Estimates for ideal, clean interfaces

HfSiO₄(100)/K₂Te(111) interface; surrogate r2SCAN+rVV10; work per unit area to separate the interface into two free surfaces 0.29 J/m^2
Ni(111)/TaB(111) interface; surrogate r2SCAN+rVV10 (remark: this method has passed no lab check, and failed one on pairs that react); reversible work per unit area to separate the interface into two free surfaces 4.72 J/m^2
LaTe(100)/Ag₃Sn(100) interface; surrogate r2SCAN+rVV10; work per unit area to separate the interface into two free surfaces 1.14 J/m^2
SrO(100)/TlBr(110) interface; surrogate r2SCAN+rVV10; work per unit area to separate the interface into two free surfaces 0.49 J/m^2
Tl(0001)/YF₃(111) interface; surrogate r2SCAN+rVV10 (remark: this method failed a lab check: a work of adhesion's change between two substrates); reversible work per unit area to separate the interface into two free surfaces 0.37 J/m^2
Pt₂Si(100)/ScF₃(110) interface; surrogate r2SCAN+rVV10 (remark: this method failed a lab check: work of separation); work per unit area to separate the interface into two free surfaces 0.39 J/m^2
P3121 GaAsO4(01-12) on R-3c GaF3(10-14); surrogate r2SCAN+rVV10; work per unit area to separate the interface into two free surfaces 1.16 J/m^2
P6/mmm ThNi2(10-10) on Im-3m Cr(110); surrogate r2SCAN+rVV10; work per unit area to separate the interface into two free surfaces 4.36 J/m^2
CuS₂(100)/ScS(100) interface; surrogate r2SCAN+rVV10; work per unit area to separate the interface into two free surfaces 2 J/m^2
Ti(0001)/LiGaO₂(100) interface; surrogate r2SCAN+rVV10 (remark: this method failed a lab check: a work of adhesion's change between two substrates); reversible work per unit area to separate the interface into two free surfaces 3.02 J/m^2
ThN(100)/NbRu(110) interface; surrogate r2SCAN+rVV10; work per unit area to separate the interface into two free surfaces 2.63 J/m^2
C2 BaTi2O5(10-1) on Fm-3m AgBr(110); surrogate r2SCAN+rVV10; work per unit area to separate the interface into two free surfaces 0.8 J/m^2